# A fitted model's guesses for possibly hypothetical materials

When SmLuSc$_{4}$Ru$_{2}$O$_{12}$ [#155] is calculated with ML-r2SCAN and HSE06, the static ε$_{r}$ is 22.5.
When Cs10Rb5Ag3Sb6 [Ama2] is calculated with ML-r2SCAN and r2SCAN+rVV10, the ε$_{inf}$ is 6.18.
We ran ML-r2SCAN+rVV10 on amorphous InSnWSiO$_{x}$ (In:Sn:W:Si = 36:30:17:17) (remark: a learned potential made the glass) and found that its E is 90 GPa.
We ran ML-r2SCAN+rVV10 on Ba$_{2}$HgSe$_{3}$ [#62] and found that its estimated band gap E$_{g}$ is 1.47 eV.
We ran an ML model of a dielectric-dependent hybrid+SOC on BaTiO3/BiAl0.25Sc0.75O3 on K0.5Na0.5NbO3(001) (remark: this method failed a lab check) and found that its conduction band offset ΔE$_{c}$ (positive if lower in BaTiO$_{3}$) is 0.94 eV.
We ran ML-DFT-r2SCAN on amorphous SiBN (atomic ratio Si:B:N = 25:19:56) (remark: a learned potential made the glass) and found that its ρ is 3.01 g/cm^3.
We ran ML-DFT-r2SCAN on the iron–silicon anti-site defect pair in PtFe$_{2}$Si$_{2}$ [#187] (charge: 0) and found that its energy cost of swapping two nearby atoms is 1.29 eV.
When TiMo$_{2}$S$_{4}$ [#12] is calculated with ML-vdW-DF-cx, the estimated band gap E$_{g}$ is 0.00 eV.
We ran ML-r2SCAN with HSE06 band edges on Hf$_{2}$Au deposited on ZnO(000$\bar{1}$) (remark: this method failed a lab check) and found that its electron barrier height is -0.11 eV.
When Cu$_{4}$SiPb$_{2}$Au$_{2}$Se$_{9}$ [#2] (temperature: 300) is calculated with ML-DFT-r2SCAN, the r2SCAN-BTE orientationally averaged lattice thermal conductivity at 300 K in the isotopically pure limit is 0.37 W/mK.
We ran ML-r2SCAN+rVV10 on Sc$_{5}$Mo$_{2}$C$_{7}$ [#12] and found that its bulk modulus B is 184 GPa.
We ran ML-r2SCAN with hybrid band edges on the amorphous Sc$_{0.7}$Si$_{0.3}$O$_{1.65}$/monolayer WS$_{2}$ interface (remark: a learned potential made the glass; this method failed a lab check) and found that its conduction band offset (Sc$_{0.7}$Si$_{0.3}$O$_{1.65}$ minus WS$_{2}$) is 2.27 eV.